# ML estimates for real and hypothetical materials

compound & symmetry & case & functional & remark & result \\
\hline
Nd7S6Br9 & P2/c & (100) surface, from the bulk band edges & ML-HSE06 & 4f levels left out & ionisation energy 6.2 eV \\
ZnAl2S4 & Pm & - & ML-r²SCAN & - & mean linear CTE at 300 K 8 ppm/°C \\
rhombohedral CuAlO₂(011̄2)/rhombohedral Al₂O₃(011̄2) interface & - & - & ML-r2SCAN+rVV10 with HSE06 band edges & - & VBO (CuAlO₂ − Al₂O₃) 2.6 eV \\
HgZn₂Se₃ & Imm2, no. 44 & (051) facet & ML-r²SCAN & - & ionisation energy 5.8 eV \\
Cu₂HgGeTe₂I₂ & Amm2, no. 38 & - & ML-r²SCAN & - & estimated energy band gap 0.5 eV \\
Hg₄Te₄Se₇S & P2₁, no. 4 & - & ML-r2SCANh & - & εs 23 \\
KNaZrSe3 & C2/c & - & ML-r²SCAN & - & high-frequency dielectric constant ε∞ 5.1 \\
glassy 89.8TiO₂-7Nb₂O₅-3.2PbO (mol%) & - & - & ML-r2SCAN with HSE06's shift & a learned potential made the glass; this method failed a lab check & estimated optical band gap (Tauc) 4.0 eV \\
glassy 63.4SnO₂-24.2Ga₂O₃-12.4WO₃ (mol%) & - & - & ML-r2SCAN+rVV10 & a learned potential made the glass & dens. 6.2 g/cm3 \\
Se(101̄0) contacted by TmIn₃(110) & - & - & ML-r2SCAN+rVV10 with HSE06 band edges & this method failed a lab check; 4f levels left out & Ec − EF at the interface 1.0 eV \\
ZnSiAs₂ & I4̄2d, no. 122 & arsenic vacancy (V_As) & ML-r2SCAN with HSE06 band edges & further charges may be stable & (+/0) CTL above the VBM 0.4 eV \\
two-layer HfTeS slab & - & - & ML-r2SCAN+rVV10 & this method failed a lab check & work of adhesion 0.28 J/m² \\
glassy 34.7Al₂O₃-34.7B₂O₃-30.5SiO₂ (mol%) & - & - & ML-r2SCAN+rVV10 & a learned potential made the glass & Young's modulus 69 GPa \\
Sc3RuC4 on Si(111), with segregated Se & - & - & ML-r2SCAN with HSE06 band edges & this method failed a lab check & Ec − EF at the interface 0.4 eV \\
Ta₃Au₂Se & C2, no. 5 & - & ML-r²SCAN & - & free-carrier plasma frequency 2.4 eV \\
Zn₂SnO₄ & Imma, no. 74 & zinc vacancy diffusion, ion charge: 2, path: the easiest & ML-r2SCAN on a learned potential's paths & - & activation energy for migration 0.3 eV \\
Sr₂RhPtZn₆ & Fm3̄m, no. 225 & (110) facet & ML-r²SCAN & - & vacuum work function 3.4 eV \\
ZnSiN₂(010) contacted by Cr₂AlC(0001), coincidence cell 2 & - & - & ML-r2SCAN+rVV10 with HSE06 band edges & this method failed a lab check & Ec − EF at the interface 2.1 eV \\
In₀.₇₅Ga₀.₂₅As/In₀.₂₅Ga₀.₇₅As₀.₄₃₇₅P₀.₅₆₂₅ heterojunction grown on InP(001) & - & - & ML-HSE06 + spin-orbit coupling & this method failed a lab check & VBO (In₀.₇₅Ga₀.₂₅As − In₀.₂₅Ga₀.₇₅As₀.₄₃₇₅P₀.₅₆₂₅) 0.1 eV \\
K₂Co₃S₄ & Ibam, no. 72 & - & ML-r2SCAN and HSE06 & - & high-frequency dielectric constant ε∞ 4.9 \\
LaZn₃As & Aea2, no. 41 & - & ML-HSE06 & - & estimated energy band gap 0.0 eV \\
Y5ScN6 & C2/m & Pd on Sc's site & ML-r2SCAN with HSE06 band edges & further charges may be stable & (+/0) CTL above the VBM 0.4 eV \\
Sr₃CaCd₄F₁₆ & I4̄m2, no. 119 & - & ML-r²SCAN & - & conduction-band effective mass 0.6 m_e \\
glassy Si₀.₅Al₀.₃₁Zr₀.₁La₀.₀₉O₀.₈₀₈N₀.₆₆₁ & - & - & ML-r2SCAN+rVV10 & a learned potential made the glass & dens. 3.6 g/cm3 \\
SrCaPdPt & Amm2 & - & ML-r²SCAN & - & B0 53 GPa \\
BaNiS₂ & R3̄, no. 148 & - & ML-r2SCAN+rVV10 & - & conduction-band effective mass 1.4 m_e \\
Ag₂HgS₂ & Pbca, no. 61 & (011) facet & ML-r2SCAN+rVV10 & - & ionisation energy 5.6 eV \\
BiB₃S₆ & P3̄m1, no. 164 & - & ML-r²SCAN & - & E_f -0.4 eV atom⁻¹ \\
SrMg(110) on Sc₃InN(110), coincidence cell 3 & - & - & ML-r2SCAN+rVV10 & this method failed a lab check & interfacial work of separation 1.5 J/m² \\
CaPd5Bi2 & Immm & - & ML-r²SCAN & - & B0 93 GPa \\
Rb₂WO₄ & C2/m, no. 12 & hydrogen interstitial defect (Hᵢ), in the growth that favours it most & ML-r2SCAN with HSE06 band edges & further charges may be stable & formation energy ΔEf with the Fermi level at the center of the bandgap 1.2 eV \\
BaSr₂(O₂)₃ & C2/m, no. 12 & - & ML-r²SCAN & - & εs 14 \\